Estimates for ideal, clean interfaces

At the ML-predicted r2SCAN+rVV10 level, PtS(110) (P42/mmc) grown on Ba3P4(010) (Fdd2) shows a work of separation of 1.49 J m⁻².
According to ML-predicted r2SCAN+rVV10, Pt(001) deposited on Ta-terminated tungsten carbide-structured TaN(10−12) (remark: this method has passed no lab check, and failed one on pairs that react) has a work of separation of 5.9 J m⁻².
At the ML-predicted r2SCAN+rVV10 level, Rh(110) (Fm-3m) grown on TiAl3(001) (I4/mmm) shows a work of separation of 5.28 J m⁻².
According to ML-predicted r2SCAN+rVV10, YMg(100) (Pm-3m) grown on YGe3(010) (Cmcm) has a work of separation of 2.94 J m⁻².
According to ML-predicted r2SCAN+rVV10, VN(100) (Fm-3m) grown on NdB6(111) (Pm-3m) has a work of separation of 1.42 J m⁻².
According to ML-predicted r2SCAN+rVV10, PtO2(010) (Pnnm) grown on IrF3(10-11) (R-3c) has a work of separation of 1.28 J m⁻².
At the ML-predicted r2SCAN+rVV10 level, Fd-3m PrPt2(100) on I-42m Ag2ZnSnS4(001) (remark: this method failed a lab check: work of separation) shows a work of separation of 2.24 J m⁻².
According to ML-predicted r2SCAN+rVV10, Ta(110) (Im-3m) grown on InP(100) (F-43m) (remark: this method failed a lab check: work of separation) has a work of separation of 3.33 J m⁻².
At the ML-predicted r2SCAN+rVV10 level, I4/mcm Ir3Si(001) on P-43m Cu3VS4(110) (remark: this method failed a lab check: work of separation) shows a work of separation of 1.86 J m⁻².
According to ML-predicted r2SCAN+rVV10, Pb(001) deposited on AlN(11−20) (remark: this method failed its lab check) has a work of separation of 0.68 J m⁻².
According to ML-predicted r2SCAN+rVV10, SrSe(100) (Fm-3m) grown on ZnAl2O4(100) (Fd-3m) has a work of separation of 1.2 J m⁻².
According to ML-predicted r2SCAN+rVV10, TiAl3(001) (I4/mmm) grown on BeS(110) (F-43m) (remark: this method failed a lab check: work of separation) has a work of separation of 1.15 J m⁻².
According to ML-predicted r2SCAN+rVV10, Pd(001) deposited on WC-terminated W2C(110) (remark: this method has passed no lab check, and failed one on pairs that react) has a work of separation of 4.17 J m⁻².
At the ML-predicted r2SCAN+rVV10 level, SmRh(100) (Pm-3m) grown on AgAlSe2(101) (I-42d) (remark: this method failed a lab check: work of separation) shows a work of separation of 2.2 J m⁻².
According to ML-predicted r2SCAN+rVV10, Fd-3m LaRh2(100) on I4/mmm Pt2Si(100) has a work of separation of 3.08 J m⁻².
According to ML-predicted r2SCAN+rVV10, Bi(0001) deposited on N-terminated MoN(11−20) (remark: this method has passed no lab check, and failed one on pairs that react) has a work of separation of 0.52 J m⁻².
At the ML-predicted r2SCAN+rVV10 level, PbTiO3(100) (P4mm) grown on Cu3NbSe4(100) (P-43m) shows a work of separation of 0.97 J m⁻².
At the ML-predicted r2SCAN+rVV10 level, W(111) (Im-3m) grown on NiB(010) (Cmcm) shows a work of separation of 4.09 J m⁻².
At the ML-predicted r2SCAN+rVV10 level, TiRe(110) (Pm-3m) grown on NdHg(110) (Pm-3m) shows a work of separation of 2.96 J m⁻².
According to ML-predicted r2SCAN+rVV10, TiN(001) deposited on KCl(110) (remark: this method failed a lab check: a work of adhesion's change between two substrates) has a work of separation of 0.41 J m⁻².
According to ML-predicted r2SCAN+rVV10, BaB2Se6(001) (Cmce) grown on CuInS2(110) (I-42d) has a work of separation of 0.33 J m⁻².
According to ML-predicted r2SCAN+rVV10, MgCl2(0001) (P-3m1) grown on PrCuS2(001) (P21/c) has a work of separation of 0.21 J m⁻².
At the ML-predicted r2SCAN+rVV10 level, TiAl(101) deposited on Ta2C(01−11) (remark: this method has passed no lab check, and failed one on pairs that react) shows a work of separation of 3.86 J m⁻².
According to ML-predicted r2SCAN+rVV10, CuZn(110) deposited on Ta2Si(112) (remark: this method has passed no lab check, and failed one on pairs that react) has a work of separation of 3.18 J m⁻².